Surrogate-model predictions

cubic GaAs(110)/cubic RaF2(111) interface
functional: ML-predicted r2SCAN+rVV10
work of separation (WoS): 0.71 J/m2

P-3m1 NiTe2(0001) on Pm-3m Ba3SnO(111)
functional: ML-predicted r2SCAN+rVV10
work of separation (WoS): 1.51 J/m2

monoclinic Co2Al9(101)/tetragonal KN3(100) interface
functional: ML-predicted r2SCAN+rVV10
remark: this method failed a lab check: work of separation
work of separation (WoS): 0.73 J/m2

Fm-3m NiSi2(111) on Fm-3m Co(111)
functional: ML-predicted r2SCAN+rVV10
work of separation (WoS): 3.48 J/m2

orthorhombic Cr3C(001)/hexagonal ZrNi3(10-10) interface
functional: ML-predicted r2SCAN+rVV10
work of separation (WoS): 5.24 J/m2

tetragonal SrNb4O6(001)/cubic Au(110) interface
functional: ML-predicted r2SCAN+rVV10
work of separation (WoS): 1.72 J/m2

I4/mmm Pa(110) on P4/mmm MnGa(001)
functional: ML-predicted r2SCAN+rVV10
work of separation (WoS): 3.76 J/m2

P42/mnm TaO2(100) on I4/mmm MoSi2(001)
functional: ML-predicted r2SCAN+rVV10
work of separation (WoS): 1.47 J/m2

tetragonal VNi3(101)/orthorhombic OsSb2(010) interface
functional: ML-predicted r2SCAN+rVV10
remark: this method failed a lab check: work of separation
work of separation (WoS): 3.15 J/m2

hexagonal Ti5Si3(10-10)/hexagonal Ru(10-10) interface
functional: ML-predicted r2SCAN+rVV10
work of separation (WoS): 5.95 J/m2

cubic LaPt2(111)/hexagonal Ru(0001) interface
functional: ML-predicted r2SCAN+rVV10
work of separation (WoS): 3.59 J/m2

ScB2(10−11) (aluminium diboride type) with an Ag(001) overlayer
functional: ML-predicted r2SCAN+rVV10
remark: this method has passed no lab check, and failed one on pairs that react
interfacial cleavage energy: 2.18 J/m2

cubic Cs(100)/cubic YPt2(100) interface
functional: ML-predicted r2SCAN+rVV10
work of separation (WoS): 1.18 J/m2

HfGeO4(001) (scheelite type) with a Zn(0001) overlayer
functional: ML-predicted r2SCAN+rVV10
remark: this method failed a lab check: a work of adhesion's change between two substrates
interfacial cleavage energy: 0.38 J/m2

cubic Fe(100)/tetragonal ZnIn2Se4(100) interface
functional: ML-predicted r2SCAN+rVV10
remark: this method failed a lab check: work of separation
work of separation (WoS): 1.39 J/m2

hexagonal AlN(11-20)/tetragonal NiSi3P4(100) interface
functional: ML-predicted r2SCAN+rVV10
work of separation (WoS): 1.09 J/m2

orthorhombic Co2Si(100)/cubic Ni(100) interface
functional: ML-predicted r2SCAN+rVV10
work of separation (WoS): 4.42 J/m2

P63/mmc Ti(0001) on F-43m InP(100)
functional: ML-predicted r2SCAN+rVV10
remark: this method failed a lab check: work of separation
work of separation (WoS): 3.5 J/m2

C2/c CaAl4O7(100) on P-421m BaTe3(100)
functional: ML-predicted r2SCAN+rVV10
work of separation (WoS): 0.32 J/m2

S-terminated Ti2SC(0001) (211 MAX type) with a Cd(0001) overlayer
functional: ML-predicted r2SCAN+rVV10
remark: this method has passed no lab check, and failed one on pairs that react
interfacial cleavage energy: 1.22 J/m2

monoclinic Bi2In4S9(100)/cubic AlAs(110) interface
functional: ML-predicted r2SCAN+rVV10
work of separation (WoS): 0.77 J/m2

hexagonal Ru7B3(11-20)/tetragonal HfH2(112) interface
functional: ML-predicted r2SCAN+rVV10
work of separation (WoS): 4.56 J/m2

cubic Pd3Sn(110)/tetragonal Cu2CdGeSe4(103) interface
functional: ML-predicted r2SCAN+rVV10
remark: this method failed a lab check: work of separation
work of separation (WoS): 1.53 J/m2

ZnF2(110) (rutile type) with a Cu(001) overlayer
functional: ML-predicted r2SCAN+rVV10
remark: this method failed a lab check: a work of adhesion's change between two substrates
interfacial cleavage energy: 0.74 J/m2

cubic TiTc(100)/W(111) (Im-3m) interface
functional: ML-predicted r2SCAN+rVV10
work of separation (WoS): 5.85 J/m2

hexagonal YSi2(10-11)/rhombohedral KPrS2(0001) interface
functional: ML-predicted r2SCAN+rVV10
remark: this method failed a lab check: work of separation
work of separation (WoS): 0.28 J/m2

cubic LiI(110)/monoclinic Ga2O3(100) interface
functional: ML-predicted r2SCAN+rVV10
work of separation (WoS): 0.35 J/m2

cubic HoMg(110)/cubic MgIn2S4(100) interface
functional: ML-predicted r2SCAN+rVV10
remark: this method failed a lab check: work of separation
work of separation (WoS): 2.69 J/m2

Fm-3m Pt(100) on Pnma Ru4Si3(001)
functional: ML-predicted r2SCAN+rVV10
work of separation (WoS): 4.38 J/m2

Pm-3m ScPt3(110) on Pnma Bi2S3(100)
functional: ML-predicted r2SCAN+rVV10
remark: this method failed a lab check: work of separation
work of separation (WoS): 1.62 J/m2

Fm-3m NiSi2(110) on P6/mmm LaGa2(0001)
functional: ML-predicted r2SCAN+rVV10
work of separation (WoS): 2.64 J/m2

tetragonal Pd4Se(100)/cubic TaIr3(110) interface
functional: ML-predicted r2SCAN+rVV10
work of separation (WoS): 4.8 J/m2